CuPS2 in No. 122, Cu hopping between interstitial positions, ion charge: 1, path: the easiest by ML-r2SCAN on a learned potential's paths -> migration energy barrier 0.17 eV